Estimates for ideal, clean interfaces

orthorhombic PtGe2(110) on a delafossite PtCoO2(0001) substrate was studied in ML-predicted r2SCAN+rVV10, where its work of interfacial separation equals 4.25 J m⁻². α2-Ti3Al(0001) on a CsCl-type SmRh(111) substrate was studied in ML-predicted r2SCAN+rVV10, where its work of interfacial separation equals 3.62 J m⁻².